# Neural-network predictions for materials that may not exist (not first-principles results)

We ran ML-r2SCAN+rVV10 and r2SCAN on Al₂Se₅ [Cc] and found that its elastic stiffness constant C44 is 11.6 GPa.